| formula | functional | remark | Schottky barrier Φ_n [eV] |
|---|---|---|---|
| ZrSiSe/1L-SnSe contact | ML-r2SCAN+rVV10 with HSE06 band edges | this method failed a lab check | 1.40 |
| Ga(010)/1L-ZrS3 contact | ML-r2SCAN+rVV10 with HSE06 band edges | this method failed a lab check | 0.12 |
| monolayer WSi2N4 on VN(100) | ML-r2SCAN+rVV10 with HSE06 band edges | this method failed a lab check | 0.68 |
| monolayer PtS2 on Ru(11-20) | ML-r2SCAN+rVV10 with HSE06 band edges | this method failed a lab check | 1.82 |
| Ag(100)/1L-GaTe contact | ML-r2SCAN+rVV10 with HSE06 band edges | this method failed a lab check | 0.45 |
| Y(0001)/1L-PtSe2 contact | ML-r2SCAN+rVV10 with HSE06 band edges | this method failed a lab check | 1.22 |
| Pd(110)/1L-GaTe contact | ML-r2SCAN+rVV10 with HSE06 band edges | this method failed a lab check | 0.98 |
| NiAl(110)/1L-GeSe contact | ML-r2SCAN+rVV10 with HSE06 band edges | this method failed a lab check | 1.04 |
| Ag(110)/1L-SnSe contact | ML-r2SCAN+rVV10 with HSE06 band edges | this method failed a lab check | 0.58 |
| Pd(110)/1L-ZrNCl contact | ML-r2SCAN+rVV10 with HSE06 band edges | this method failed a lab check | 0.14 |
| monolayer α-In2Se3 (octahedral In down) on WSi2(110) | ML-r2SCAN+rVV10 with HSE06 band edges | this method failed a lab check | -0.48 |
| RuAl(110)/1L-PtSe2 contact | ML-r2SCAN+rVV10 with HSE06 band edges | this method failed a lab check | 1.11 |
| NiSi2(110)/1L-h-BN contact | ML-r2SCAN+rVV10 with HSE06 band edges | this method failed a lab check | 3.38 |
| ZrSiS/1L-WSSe (Se side down) contact | ML-r2SCAN+rVV10 with HSE06 band edges | this method failed a lab check | 1.56 |
| Pt3Sn(111)/1L-GaTe contact | ML-r2SCAN+rVV10 with HSE06 band edges | this method failed a lab check | 0.75 |
| TaN(100)/1L-BiOBr contact | ML-r2SCAN+rVV10 with HSE06 band edges | this method failed a lab check | -0.81 |
| PdBi2/1L-h-BN contact | ML-r2SCAN+rVV10 with HSE06 band edges | this method failed a lab check | 2.48 |
| monolayer SnO on IrO2(110) | ML-r2SCAN+rVV10 with HSE06 band edges | this method failed a lab check | 2.24 |
| monolayer PtTe2 on CoSi2(110) | ML-r2SCAN+rVV10 with HSE06 band edges | this method failed a lab check | 0.89 |
| NbN(100)/1L-GeSe contact | ML-r2SCAN+rVV10 with HSE06 band edges | this method failed a lab check | 0.46 |
| HfSiS/1L-MoS2 contact | ML-r2SCAN+rVV10 with HSE06 band edges | this method failed a lab check | 0.66 |
| Td-WTe2/1L-SnS2 contact | ML-r2SCAN+rVV10 with HSE06 band edges | this method failed a lab check | 0.26 |
| monolayer TiS3 on NbSe2 | ML-r2SCAN+rVV10 with HSE06 band edges | this method failed a lab check | 0.85 |
| VN(100)/1L-GaTe contact | ML-r2SCAN+rVV10 with HSE06 band edges | this method failed a lab check | 0.41 |